Calculated results with some random noise added

* monoclinic ZrO2 [P21/c], gallium replacing a zirconium atom paired with substitutional titanium on the zirconium sublattice: approximate HSE06 (remark: the host may rearrange around Ga_Zr–Ti_Zr(+1)) energy of the +1/0 transition below the conduction band bottom 4.43 eV
* h-BN [P63/mmc], Mg on the B site paired with a vacancy on the N site: approximate HSE06 (remark: at or just beyond a band edge in HSE06) depth of the +2/+1 level below the CBM 5.81 eV
* wurtzite GaN, iron in place of one gallium atom next to lithium in place of one gallium atom: approximate HSE06 depth of the 0/-1 level below the CBM 2.37 eV
* cassiterite (SnO2), Ca on Sn's site: approximate HSE06 0/-1 thermodynamic level below the CBM 1.81 eV
* wurtzite AlN [P63mc], complex of titanium on the aluminum site and zinc in place of one aluminum atom: approximate HSE06 transition level below conduction band (0/-1) 0.95 eV
* polar orthorhombic HfO2, nearest-neighbor pair of a missing O atom and Mg substituting for Hf: approximate HSE06 (remark: the host may rearrange around Mg_Hf–v_O(+2)) E_C − ε(+2/0) 5.22 eV
* zinc-blende GaAs [F-43m], N atom occupying an As site paired with O substituting for As: approximate HSE06 (remark: the host may rearrange around N_As–O_As(-1)) +1/-1 thermodynamic level below the CBM 0.96 eV
* hafnon, HfSiO4, F_O-N_O complex: approximate HSE06 transition level below conduction band (+2/+1) 6.15 eV
* bixbyite In2O3 [Ia-3], nearest-neighbour pair of a vacant O site and the N_O substitutional defect: approximate HSE06 (remark: the host may rearrange around N_O–v_O(+6); N_O–v_O(+6) may not be converged; the host may rearrange around N_O–v_O(+4)) +6/+4 transition level relative to the CBM (downward) 1.79 eV